Crystal & Symmetry & System & Method & Result \\
\hline
AgIn2AsS2 & I-4m2 & (001) surface & ML-DFT (r2SCAN) & valence band maximum below the vacuum level 5.59 eV \\
Ta$_5$Mo$_4$B$_2$(210) surface & P4/mbm & - & ML-DFT (r2SCAN) & workfunction 4.25 eV \\
GdIn16O44 & P1 & - & ML-r2SCAN+U & hole eff. mass 8.6 m_e \\
Fe$_5$Os$_6$Al(100) surface & Immm & - & ML-DFT (r2SCAN) & workfunction 4.97 eV \\